Formula & Symmetry & System & Theory & Defect formation energy [eV] \\
\hline
In2CdTe4 & R-3m & neutral Cd vacancy, Cd-rich & ML-r²SCAN+rVV10 & 1.6 \\
LuVO4 & I41/a & neutral O vacancy, O-rich & ML-r²SCAN+U & 4.8 \\
CPd$_2$V$_3$ & P4$_1$32 & neutral vacancy on the vanadium sublattice, V-rich limit & ML-r2SCAN & 2.9 \\
AsSb$_3$Se$_6$ & R3 & neutral vacancy on the antimony sublattice, Sb-rich limit & ML-r2SCAN & 1.3 \\
Ca4TlN & #63 & neutral V_N, N-rich & ML-r2SCAN & 3.1 \\
BaInO$_3$ & P$\bar{3}$1m & neutral vacancy on the oxygen sublattice, O-rich limit & ML-r2SCAN & 0.1 \\
Ge$_{23}$N$_{32}$Ti & R$\bar{3}$m & neutral vacancy on the nitrogen sublattice, N-rich limit & ML-r2SCAN & 2.0 \\
Al$_2$Sc & I4/mmm & neutral vacancy on the scandium sublattice, Sc-rich limit & ML-r2SCAN & 2.3 \\
CsPbSe$_4$V & P2$_1$2$_1$2$_1$ & neutral vacancy on the selenium sublattice, Se-rich limit & ML-r²SCAN+rVV10 & 1.9 \\
Nb8Ge7Rh & P21/m & neutral Ge vacancy, Ge-rich & ML-r2SCAN & 1.6 \\
Lu$_2$O$_7$Ti$_2$ & Fd$\bar{3}$m & neutral vacancy on the oxygen sublattice, O-rich limit & ML-r2SCAN & 5.3 \\
Sr2Cr2Ge2N & C2/m & neutral N vacancy, N-rich & ML-r2SCAN & 2.9 \\
Fe$_3$Mn$_4$ & I4/mmm & neutral vacancy on the iron sublattice, Fe-rich limit & ML-r2SCAN & 1.6 \\
Cu$_3$PS$_4$ & I$\bar{4}$2m & neutral vacancy on the sulfur sublattice, S-rich limit & ML-r2SCAN & 1.7 \\
Cr$_2$Fe$_2$O$_9$ & C2/m & neutral vacancy on the oxygen sublattice, O-rich limit & ML-r2SCAN & 2.2 \\
BMnNb & Pnma & neutral vacancy on the manganese sublattice, Mn-rich limit & ML-r2SCAN & 2.6 \\
BiGa$_3$O$_6$ & Pnma & neutral vacancy on the oxygen sublattice, O-rich limit & ML-r2SCAN & 4.3 \\
In$_5$Sc$_3$ & Cmmm & neutral vacancy on the scandium sublattice, Sc-rich limit & ML-r2SCAN & 1.4 \\
Ag$_3$Al$_3$Zn$_2$ & P$\bar{1}$ & neutral vacancy on the aluminum sublattice, Al-rich limit & ML-r2SCAN & 0.3 \\
S$_2$Sc$_3$Te$_2$ & C2/m & neutral vacancy on the sulfur sublattice, S-rich limit & ML-r2SCAN & 4.7 \\
Au$_4$In$_3$NaNd$_2$Ni$_2$ & Cmm2 & neutral vacancy on the sodium sublattice, Na-rich limit & ML-r2SCAN & 0.9 \\
GeRa$_2$STe$_2$ & Imm2 & neutral vacancy on the radium sublattice, Ra-rich limit & ML-r2SCAN & 5.6 \\
GdLaO$_3$ & R$\bar{3}$c & neutral vacancy on the oxygen sublattice, O-rich limit & ML-r²SCAN+U & 6.7 \\
AlSb$_3$Zn$_3$ & P$\bar{6}$m2 & neutral vacancy on the aluminum sublattice, Al-rich limit & ML-r²SCAN+rVV10 & 0.3 \\
Al$_2$BiLa$_5$ & I4/mcm & neutral vacancy on the bismuth sublattice, Bi-rich limit & ML-r²SCAN+rVV10 & 4.0 \\
Bi$_2$Cs$_2$Ga$_2$O$_7$ & P$\bar{3}$m1 & neutral vacancy on the bismuth sublattice, Bi-rich limit & ML-r2SCAN & 5.9 \\
AsInNd$_2$ & Cmcm & neutral vacancy on the indium sublattice, In-rich limit & ML-r²SCAN+rVV10 & 2.1 \\
CaFeInO$_6$Re & P2$_1$ & neutral vacancy on the oxygen sublattice, O-rich limit & ML-r2SCAN & 4.3 \\
GeSSc$_2$ & P$\bar{3}$ & neutral vacancy on the sulfur sublattice, S-rich limit & ML-HSE06 & 4.8 \\
AlCu$_2$GaTe$_4$ & I$\bar{4}$ & neutral vacancy on the tellurium sublattice, Te-rich limit & ML-r2SCAN & 2.9 \\
Co$_4$SbZr$_6$ & Cmmm & neutral vacancy on the antimony sublattice, Sb-rich limit & ML-r2SCAN & 3.6 \\
CoGaNa$_2$O$_4$ & Pc & neutral vacancy on the oxygen sublattice, O-rich limit & ML-r²SCAN+U & 3.7 \\